About these data: all values are estimated by a machine-learned model of the named method and are neither calculated nor measured. Some random noise has been added.

[ML-predicted r²SCAN] The energy of segregation (dopant at the optimal interface site minus dopant in the semiconductor) for titanium at an interstitial site located at the silicon(110)/gallium boundary (remark: an idealized interface) is -2.08 eV.
The ML-predicted r²SCAN number for the minimum segregation energy (interface minus semiconductor interior, at the most favourable site) of the Au_i defect at the junction of ZrZn and germanium(110) (remark: an idealized interface) is about -2.5 eV.
System: the hafnium interstitial at the interface that silicon(100) forms with TiAl2 (relaxed from COD 1528043) (remark: an idealized interface); functional: ML-predicted r²SCAN; segregation energy: -2.8 eV.
In ML-predicted r²SCAN, the interface segregation energy associated with the zinc-on-Ge substitution placed at the ytterbium-on-germanium(110) interface (remark: an idealized interface) is -1.26 eV.
The ML-predicted r²SCAN functional places the segregation energy (dopant energy at the best interface site minus that inside the semiconductor) for the NbCo2Ga (relaxed from COD 1524143)/silicon(100) heterointerface hosting zinc occupying one Si site (remark: an idealized interface) at -3.2 eV.
For reference, the ML-predicted r²SCAN minimum segregation energy (interface minus semiconductor interior, at the most favourable site) for one phosphorus atom in place of a host Si atom placed at the scandium-on-SiGe(100) interface (remark: an idealized interface) is -1.3 eV.
The ML-predicted r²SCAN number for the minimum segregation energy (interface minus semiconductor interior, at the most favourable site) of the dinickel silicide/SiGe(100) interface with substitutional sulfur (remark: an idealized interface) is about -2.08 eV.
[ML-predicted r²SCAN] The segregation energy (best interface site versus semiconductor bulk, negative values favour pile-up) for the silver/silicon(110) interface with arsenic at a site normally held by Si (remark: an idealized interface) is about -1.0 eV.
The interface segregation energy that ML-predicted r²SCAN assigns to bismuth on a host lattice site at the interface of silicon(111) with an overlayer of titanium digermanide (C54) (remark: an idealized interface) is -0.8 eV.
For the interface segregation energy (lowest-energy interface site minus semiconductor bulk site) of the arsenic-on-Si substitution at the interface between Zr5Ge3 and SiGe(110) (remark: an idealized interface), ML-predicted r²SCAN yields -1.6 eV.
If you need the bulk-to-interface segregation energy for molybdenum at an interstitial site located at the silicon(100)/Zr5Ge3 boundary (remark: an idealized interface), ML-predicted r²SCAN gives -3.03 eV.
